The following values are all machine-learning estimates of the named functional's results, rather than calculations or measurements. Some random noise has been added.

In the ML-predicted r2SCAN description of a single Ru interstitial in the interfacial region of HfGe2/Ge(001) (remark: an idealized interface), the best-site segregation energy (interface minus semiconductor interior) is -2.6 eV.
At the ML-predicted r2SCAN level, the solute segregation energy (energy with the dopant at its preferred interface site less that with it in the semiconductor) for one Sc atom in an interstitial position at the interface that Ge(001) forms with Rh (fcc) (remark: an idealized interface) is -3.2 eV.
Result for one Nb atom in an interstitial position where PtSn4 meets Si(110) (remark: an idealized interface), ML-predicted r2SCAN level, segregation energy (final minus initial energy as the dopant leaves the semiconductor interior for the best interface site): -1.3 eV.
The segregation energy (minimum dopant energy over interface sites minus its energy within the semiconductor) for the Zr5Ge3/Si(110) heterointerface hosting an extra Ti atom between lattice sites (remark: an idealized interface), according to ML-predicted r2SCAN, is -2.09 eV.
If ML-predicted r2SCAN is used for the Hf_i defect at the amorphous Sc0.9Hf0.1O1.55/Si(001) interface (remark: an idealized interface; a learned potential made the glass), the resulting interfacial segregation energy is -1.90 eV.
Density functional theory with ML-predicted r2SCAN puts the segregation energy (dopant energy at the best interface site minus that inside the semiconductor) for one Se atom in place of a host Si atom at the buried interface of IrGa-covered SiGe(110) (remark: an idealized interface) at -1.90 eV.
Result for the Al_i defect at the interface of Si(110) with an overlayer of Gd3Si5 (AlB2 type with ordered vacancies) (remark: an idealized interface), ML-predicted r2SCAN level, segregation energy (best interface site versus semiconductor bulk, negative values favour pile-up): about -2.9 eV.
